Estimated by a model fitted to DFT

A complex of Ag in place of one Si atom and B at a Si site in Si-I was studied in ML-predicted HSE06, where its binding energy (positive if they attract) (Ag_Si(0) + B_Si(-1) → Ag_Si–B_Si(-1)) equals 0.27 eV. Na substituting for B and C on the B sublattice side by side in cubic BAs (F-43m) was studied in ML-predicted HSE06, where its pair binding energy at total charge 0 equals 1.14 eV. Within surrogate HSE06, Sb on In's site next to Se on P's site in zinc-blende InP (F-43m) is found to have a binding energy of the pair in charge state +3 of -0.99 eV. Interstitial H next to interstitial K in zinc-blende GaP was studied in surrogate HSE06, where its fixed-charge binding energy for H_i(+1) + K_i(+1) → H_i–K_i(+2) equals -0.15 eV. Within surrogate HSE06, the nearest-neighbour configuration of Si occupying one Ga site and interstitial Be in α-GaN is found to have a binding energy (positive if they attract) (Fermi level at mid-gap) of -0.97 eV. The V_N-Ni_i pair in wurtzite AlN was studied in ML-predicted HSE06, where its fixed-charge binding energy (q = -2) equals 2.19 eV. The Ge_Ga-Ta_Ga pair in zinc-blende GaAs was studied in ML-predicted HSE06, where its binding energy in the neutral charge state equals 0.06 eV. Within surrogate HSE06, Mg on Ga's site next to Zn on Ga's site in In0.5Ga0.5As, with In and Ga in alternate (001) planes (the real alloy is mostly random) is found to have a binding energy for all-neutral constituents of -0.06 eV. Within ML-HSE06, the nearest-neighbour configuration of the Cu_i defect and Be at an interstitial site in diamond is found to have a binding energy (positive if they attract) (between neutral defects) of 1.7 eV. Cd occupying one Si site as a nearest neighbour of the Ti-on-Hf substitution in HfSiO4 (I41/amd) was studied in surrogate HSE06, where its defect-pair binding energy for Cd_Si(+1) + Ti_Hf(0) → Cd_Si–Ti_Hf(+1) equals 0.61 eV. Within ML-predicted HSE06, the nearest-neighbour configuration of C at an interstitial site and a vacancy left by a missing O atom in monoclinic ZrO2 is found to have a binding energy of the pair in charge state -1 of 2.29 eV. Sn at a site normally held by Si in the first coordination shell of Zn at a site normally held by Si in α-quartz SiO2 (P3221) was studied in ML-estimated HSE06, where its binding energy with the Fermi level at the conduction band's bottom equals -1.48 eV. A complex of a vacancy on the O site and an extra, interstitial Co atom in α-Al2O3 was studied in estimated HSE06, where its binding energy of the +2 complex equals 1 eV. Within ML-HSE06, a Be_i interstitial beside selenium in place of one nitrogen atom in h-BN (P63/mmc) is found to have a neutral complex dissociation energy of 0.94 eV. Within ML-HSE06, Ti substituting for Si paired with Zn on the Si site in β-Si3N4 is found to have a neutral complex dissociation energy of 0.35 eV. The nearest-neighbour pair of an extra N atom between lattice sites and Cu at an interstitial site in anatase (TiO2) was studied in ML-HSE06, where its equilibrium binding energy at the conduction band's bottom equals 0.5 eV. Within ML-HSE06, Ga on Si's site next to Re on C's site in 4H-SiC (P63mc) is found to have a neutral binding energy of 3.3 eV. Within ML-predicted HSE06, Cl in place of one S atom next to substitutional Y on the Mo sublattice in bulk 2H-MoS2 is found to have a binding energy (positive if they attract) (Fermi level at the conduction band's bottom) of 0.87 eV. Within ML-HSE06, a vacancy left by a missing F atom paired with S on the F sublattice at nearest-neighbour distance in fluorite CaF2 is found to have a binding energy with pair and constituents neutral of 4.63 eV. A nearest-neighbor pair of a C_i interstitial and Ga on the Zn site in wurtzite ZnO was studied in ML-HSE06, where its binding energy, neutral complex from neutral partners equals 0.06 eV. Within surrogate HSE06, a missing copper atom beside zinc substituting for copper in cuprite Cu2O is found to have a defect-pair binding energy for Zn_Cu(+1) + v_Cu(-1) → Zn_Cu–v_Cu(0) of 1.12 eV. Within ML-predicted HSE06, an aluminum atom occupying a magnesium site paired with tin on the magnesium site in rock-salt MgO is found to have a binding energy (positive if they attract) (Al_Mg(+1) + Sn_Mg(-1) → Al_Mg–Sn_Mg(0)) of 0.59 eV. The nearest-neighbour pair of O occupying one Ge site and substitutional Si on the Ge site in germanium was studied in estimated HSE06, where its binding energy (positive if they attract) (O_Ge(+1) + Si_Ge(0) → O_Ge–Si_Ge(+1)) equals 0.36 eV. Within ML-HSE06, a nearest-neighbor pair of a missing Hf atom and a W atom occupying a Hf site in polar orthorhombic HfO2 is found to have a charge-neutral pair binding energy of 4.12 eV.